{"formula": "KFeCoH8N2F9", "sg": "Fm-3m", "xc": "ML-r²SCAN+U", "effective hole mass [m0]": 13.2}
{"formula": "BaCd4S5", "sg": "P-4m2, no. 115", "xc": "ML-r²SCAN+rVV10", "effective hole mass [m0]": 1.11}
{"formula": "Ba8Mg3O24RuW4", "sg": "C2, no. 5", "xc": "ML-r2SCAN meta-GGA", "effective hole mass [m0]": 6.5}
{"formula": "O6P4S4", "sg": "I-4c2, no. 120", "xc": "ML-r2SCAN meta-GGA", "effective hole mass [m0]": 4.0}
{"formula": "C15H15F3O", "sg": "P21, no. 4", "xc": "ML-r²SCAN+rVV10, without spin-orbit coupling, averaged at 300 K, over all directions", "average hole effective mass [m0]": 11.8}
{"formula": "B2Fe7Se38U14", "sg": "P2221, no. 17", "xc": "ML-r2SCAN meta-GGA", "effective hole mass [m0]": 8.3}
{"formula": "BaI8O24Pb3", "sg": "P-1, no. 2", "xc": "ML-r2SCAN meta-GGA", "effective hole mass [m0]": 5.3}
{"formula": "La2O7SrY2", "sg": "I4/mmm, no. 139", "xc": "ML-r²SCAN+U", "effective hole mass [m0]": 1.92}
{"formula": "Na4CoSO6", "sg": "P-4m2", "xc": "ML-r²SCAN+U", "effective hole mass [m0]": 11.2}
{"formula": "Mg3HgO4", "sg": "Pmn21", "xc": "ML-r2SCAN meta-GGA", "effective hole mass [m0]": 2.60}
{"formula": "AsS2", "sg": "Pnma, no. 62", "xc": "ML-r²SCAN+rVV10", "effective hole mass [m0]": 1.01}
{"formula": "C14H20ClIrFe2Se", "sg": "P-1, no. 2", "xc": "ML-r²SCAN+rVV10", "effective hole mass [m0]": 26.7}
{"formula": "Sn4SrTe5", "sg": "I4/mmm, no. 139", "xc": "ML-r²SCAN+rVV10", "effective hole mass [m0]": 0.120}
{"formula": "Ag2GeH8I4La2", "sg": "R3, no. 146", "xc": "ML-r²SCAN+rVV10", "effective hole mass [m0]": 1.26}
{"formula": "CdHLiO", "sg": "P-3m1, no. 164", "xc": "ML-r²SCAN+rVV10, averaged at 300 K", "average hole effective mass [m0]": 1.53}
{"formula": "K3HfNb3Si2O15", "sg": "P21/c", "xc": "ML-r2SCAN meta-GGA", "effective hole mass [m0]": 8.1}
{"formula": "delafossite AlAuO2", "sg": "R-3m, no. 166", "xc": "ML-r2SCAN meta-GGA", "effective hole mass [m0]": 0.57}
{"formula": "CrNpO4", "sg": "P21/c, no. 14", "xc": "ML-r²SCAN+U", "effective hole mass [m0]": 5.4}
{"formula": "C13H17N3OS", "sg": "P-1, no. 2", "xc": "ML-r²SCAN+rVV10", "effective hole mass [m0]": 9.9}
{"formula": "BiCa3Cl3O3", "sg": "Fmm2, no. 42", "xc": "ML-r2SCAN meta-GGA", "effective hole mass [m0]": 2.67}
{"formula": "As2Ca2Mg2O", "sg": "I4/mmm, no. 139", "xc": "ML-r2SCAN meta-GGA", "effective hole mass [m0]": 0.54}
{"formula": "Ga4Ge2O13Sr5", "sg": "C2/c, no. 15", "xc": "ML-r2SCAN meta-GGA", "effective hole mass [m0]": 4.1}
{"formula": "In5LaSb2Se6", "sg": "P-1, no. 2", "case": "carriers: holes", "xc": "ML-HSE06 with spin-orbit coupling where it matters, averaged at 300 K, over all directions", "average effective mass of holes with the HSE06 hybrid functional [m0]": 0.64}
{"formula": "Cl6ScV", "sg": "Fm-3m, no. 225", "xc": "ML-r²SCAN+U", "effective hole mass [m0]": 7.5}
{"formula": "HKO2Zn2", "sg": "I4mm, no. 107", "xc": "ML-r2SCAN meta-GGA", "effective hole mass [m0]": 1.72}
{"formula": "Au2Ba2CN2", "sg": "C2/m, no. 12", "xc": "ML-r²SCAN+rVV10", "effective hole mass [m0]": 0.88}
{"formula": "P2PdRb4S8", "sg": "P-1, no. 2", "xc": "ML-r²SCAN+rVV10", "effective hole mass [m0]": 4.9}
{"formula": "C10H12Ag2N4O2Zn", "sg": "P-1", "xc": "ML-r²SCAN+rVV10", "effective hole mass [m0]": 4.8}
{"formula": "CoCr2Cs3Pt3S9", "sg": "P21/m, no. 11", "xc": "ML-r²SCAN+rVV10", "effective hole mass [m0]": 3.6}
{"formula": "Ac3B2LiSe10Si", "sg": "I-4, no. 82", "xc": "ML-r2SCAN meta-GGA", "effective hole mass [m0]": 1.15}
{"formula": "K4LaO12Pu3", "sg": "Im-3m, no. 229", "xc": "ML-r2SCAN meta-GGA", "effective hole mass [m0]": 2.75}
{"formula": "Zr3VF15", "sg": "R-3c", "xc": "ML-r²SCAN+U", "effective hole mass [m0]": 39}